Formula; Space group; Method; K_0 [GPa]
Mg2W3O8; R3m; ML-r2SCAN+U; 168